ML-r2SCAN+rVV10 with HSE06 band edges predicts that a Fm3̄m ZrO₂(110)/I4̄2m Cu₂HgGeS₄(001) stack, coincidence cell 2 has an E_v(film) - E_v(substrate) of -2.1 eV.

ML-r2SCAN+rVV10 with HSE06 band edges predicts that Pnma CaTiO3(010) on P63/mmc MgMoN2(10-10), fit 2 has an E_v(film) - E_v(substrate) of -3.8 eV.

ML-r2SCAN+rVV10 with HSE06 band edges predicts that a P6₃mc MgTe(112̄0)/P4/nmm WO₃(001) stack has an E_v(film) - E_v(substrate) of 2.0 eV.

ML-r2SCAN+rVV10 with HSE06 band edges gives a Pc Ag₂ZnSiO₄(010)/I4̄3d Bi₄Ge₃O₁₂(110) stack an E_v(film) - E_v(substrate) of 0.6 eV.